InAlAs2 (001) covered by triiron silicide was studied in ML-r2SCAN, where its interfacial energy equals 2.01 J m-2. Within ML-HSE06 + SOC, the junction between Zn0.8125Mg0.1875S0.125Se0.875 and aluminum arsenide grown on GaAs0.375P0.625(001) (remark: this method failed a lab check) is found to have a valence-band edge of Zn0.8125Mg0.1875S0.125Se0.875 above that of AlAs of -0.69 eV. Within ML-r2SCAN, the (001) surface of Ti10Mn2As9Pt3 in Ibca is found to have an E_surf of 1.00 J m-2. Within ML-r2SCAN, rhombohedral Sc8CP3S3 in R-3m, rhombohedral is found to have a predicted bandgap energy of 0.00 eV. Within ML-r2SCAN+rVV10, Ca at infinite dilution in rhombohedral Bi in R-3m, rhombohedral is found to have an enthalpy of dissolution of the solute from its elemental form of -0.98 eV. A (110)-oriented surface of cubic NbGa12 in Im-3, cubic was studied in ML-r2SCAN, where its work function Φ equals 4.20 eV. two-layer TaTcTe4 was studied in ML-r2SCAN+rVV10 (remark: this method failed a lab check), where its interfacial work of separation equals 0.346 J m-2. An O monovacancy (v(O)) in orthorhombic LiMgVO4 in Pnma, orthorhombic was studied in ML-HSE06 (remark: further charges may be stable), where its (+/0) defect level above the top of the valence band equals 3.95 eV. Within ML-r2SCAN+rVV10, monolayer WSe2 on Ni(111) is found to have a work per unit area to rigidly separate the interface of 1.07 J m-2. ML bismuth selenide/nickel monoaluminide (110) was studied in ML-r2SCAN+rVV10, where its work per unit area to rigidly separate the interface equals 1.56 J m-2. Pm-3m Ti3InN(111) on P63/mmc MoSe2(0001) was studied in ML-r2SCAN+rVV10 with HSE06 band edges (remark: this method failed a lab check), where its ΦBn equals 0.57 eV. the cadmium (0001)/zirconium nitride (001) (rock salt structure) interface was studied in ML-r2SCAN+rVV10 (remark: this method failed a lab check), where its ideal work of separation (W_sep) equals 1.35 J m-2.